Approximate values: calculated results with some random noise added.

For N in place of Ge or Si at the interface of Ge on Si(110) (1.59×10¹⁴ per cm²) (remark: another sort of site lies lower), the solute segregation energy ΔE_seg referenced to a bulk-like site in Ge expected from approximate HSE06 hybrid DFT is -0.53 eV.
Method: approximate r2SCAN meta-GGA; property: solute segregation energy ΔE_seg referenced to a bulk-like site in Si; structure: As incorporated on Ge or Si sites at the boundary between the Si0.5Ge0.5 layer and the underlying Si(110) (1.19×10¹⁴ cm⁻²) (remark: the alloy is an ordered stand-in); value: 0.0 eV.
[approximate r2SCAN meta-GGA] The segregation energy from bulk In0.25Ga0.75As for Mg in place of Ga or In at the interface of In0.25Ga0.75As on GaAs(001) (0.78×10¹⁴ per cm²) is about 0.11 eV.
Within the approximate r2SCAN meta-GGA approximation, the solute segregation energy ΔE_seg referenced to a bulk-like site in Ge for phosphorus replacing germanium or silicon at the interface between the Ge layer and the Si0.25Ge0.75(001) substrate (0.79×10¹⁴ cm⁻²) (remark: the alloy is an ordered stand-in) takes the value 0.0 eV.
Approximate r2SCAN meta-GGA puts the segregation energy from bulk Si0.75Ge0.25 for Bi incorporated on Ge or Si sites at the boundary between the Si0.75Ge0.25 layer and the underlying Si(001) (1.69×10¹⁴ cm⁻²) (remark: the alloy is an ordered stand-in) at about 0.1 eV.
Within approximate r2SCAN meta-GGA, the solute segregation energy ΔE_seg referenced to a bulk-like site in Si for N substituting for Ge or Si at the Si/Si0.75Ge0.25(001) interface (0.83×10¹⁴ cm⁻²) (remark: another sort of site lies lower; the alloy is an ordered stand-in; a nearly equal site gives another shift) comes to about -0.1 eV.
System: phosphorus substituted for nitrogen at the interface of In0.25Ga0.75N grown on GaN(0001) (2.85×10¹⁴ cm⁻²); functional: approximate HSE06 hybrid DFT; segregation energy from bulk GaN: -0.40 eV.
Within the approximate HSE06 hybrid DFT approximation, the segregation energy from bulk GaN for Al- or Ga-site Mg at the Al0.25Ga0.75N-on-GaN(0001) interface (2.85×10¹⁴ cm⁻²) takes the value about 0.01 eV.
Property: segregation energy from bulk In0.5Al0.5P; system: selenium substituted for phosphorus at the interface of In0.5Al0.5P grown on In0.5Ga0.5P(001) (1.55×10¹⁴ cm⁻²); approximate HSE06 hybrid DFT value: -0.1 eV.
The segregation energy from bulk In0.5Al0.5P for cadmium incorporated on aluminum, gallium or indium sites at the interface between In0.5Al0.5P and the In0.5Ga0.5P(001) substrate (1.55×10¹⁴ cm⁻²), according to approximate HSE06 hybrid DFT, is -0.1 eV.
Approximate HSE06 hybrid DFT predicts the segregation energy from bulk GaAs for Sb in place of As at the interface of AlAs on GaAs(001) (1.56×10¹⁴ per cm²) to be about 0.00 eV.
Using approximate r2SCAN meta-GGA, we find that the segregation energy from bulk InP for Ga- or In-site Sn at the In0.5Ga0.5As-on-InP(001) interface (0.72×10¹⁴ cm⁻²) is -0.22 eV.
Based on approximate r2SCAN meta-GGA, the solute segregation energy ΔE_seg referenced to a bulk-like site in Si for Zn incorporated on Ge or Si sites at the boundary between the Ge layer and the underlying Si(001) (0.84×10¹⁴ cm⁻²) is estimated at about -0.8 eV.
